Rough figures, taken from calculations and perturbed at random

## HfO2 in Pca21, N on O's site next to a vacancy of O
approximate HSE06 results
remark: N_O–v_O(+6) may not be converged; a level of N_O–v_O may be missing
Eb (N_{O}•••• + V_{O}•• → (N_{O}–V_{O})••••••, positive if bound): -0.28 eV